A native F interstitial in MgZnF4 in I4_1/a (in the growth limit that most favours this defect) was studied in ML-r²SCAN with HSE06 band edges (remark: further charges may be stable), where its formation energy with Fermi level in mid gap equals 0.11 eV.

LiFe2O2(BO3) in Pbam was studied in ML-r²SCAN+U, where its predicted band gap equals 2.08 eV.

amorphous Si51Ta39La10 oxynitride with 19% N was studied in an ML model of a learned potential, where its density equals 4.97 g/cm³.

A neutral vacant Cu site in SrCu2GeP in I4mm (Cu-rich growth conditions) was studied in ML-r2SCAN, where its defect formation energy equals 0.55 eV.